# Neural-network predictions for possibly hypothetical materials (not first-principles results)

Formula	Symmetry	Functional	Heat of formation [eV per atom]
La2Nd2BAsO9	P-1	ML-SCAN	-3.18
CaLa5AgSe2S7	P21/m	ML-DFT-r2SCAN	-2.23
SbB2Se6	P1	ML-r²SCAN+rVV10	-0.14
Y9Sc3Si2Ge4C3	P2/c	ML-DFT-PBEsol	-0.76
Tl5PbSi3	Cmce	ML-DFT-r2SCAN	0.11
BaZr2N3	Immm	ML-DFT-r2SCAN	-1.63
AlY2SiO	P21/m	ML-DFT-r2SCAN	-1.65
TcZn8Si7Sb16	I-4	ML-DFT-PBEsol	0.09
V3Na5F14	Cccm	ML-r²SCAN+U	-3.15
GaCdMo4C2	P-6m2	ML-DFT-PBEsol	-0.07
Sc4As2Te3	Pnnm	ML-r²SCANh	-1.53
HgGaInNb3Rb9Se16	P-1	ML-r²SCANh	-1.17
Au2PdIrBa8	P2/m	ML-DFT-r2SCAN	-0.46
Tb2Pd12As7	P-6	ML-DFT-r2SCAN	-0.65
SnTi2O5	P21/c	ML-r²SCAN+rVV10	-2.86
Pt2Zn4SrBa7	P4/mmm	ML-DFT-r2SCAN	-0.36
Al2La5As	I4/mcm	ML-DFT-r2SCAN	-0.63
ScYO3	Cmcm	ML-DFT-r2SCAN	-3.81
NbSnCoO6	Pnc2	ML-r²SCAN+U	-2.10
AgCaSb	Pnma	ML-r²SCAN+rVV10	-0.79
Cd3NbLi7Rb2Ge3Te16	I-4	ML-r²SCAN+rVV10	-0.66
Lu7Y8InO16(O2)8	Cm	ML-r²SCANh	-3.11
K2VTe3O12	R-3m	ML-DFT-r2SCAN	-1.58
Sc2BiF3	P2/m	ML-r²SCAN+rVV10	-3.04